A fitted model's guesses for known or invented materials (not calculations)

AgGe₂GaS₄ [I4̄2m, no. 121], sulfur-site vacancy (V_S), in the growth that favours it most
functional: ML-r2SCAN with HSE06 band edges
remark: further charges may be stable
formation energy ΔE_f with the Fermi level at the center of the bandgap: 1.5 eV

Cu₂MgYGe₂ [R3m, no. 160]
functional: ML-r²SCAN
estimated electronic band gap: 0.0 eV

interface between ScPd₃ and O-terminated diamond(110)
functional: ML-r²SCAN
interface energy per unit area: -0.7 J/m^2

Ag₂HPO₄ [Pmn2₁, no. 31], H_Ag + Ag_H antisite pair, charge: 0
functional: ML-r²SCAN
close anti-site pair energy: 1.3 eV